Properties predicted by machine learning for real and hypothetical materials (not calculations)

When the amorphous Ca0.5La0.5O1.07N0.12/Ge interface is calculated with ML-r²SCAN with hybrid band edges (remark: a learned potential made the glass; this method failed a lab check), the ΔE_c (barrier for electrons) is 1.82 eV. When Co on Mg's site in MgHgSi2P4 [I-4] is calculated with ML-r²SCAN with HSE06 band edges (remark: further charges may be stable), the donor level (+/0) above E_v is 0.24 eV. We ran ML-DFT (r2SCAN) on the (0001) surface of CaZrAl3Re6Pd6 [P31m] and found that its work function Φ is 2.88 eV. When KGaTe2 [I-42d] is calculated with ML-r²SCANh, the low-frequency dielectric constant is 10.0.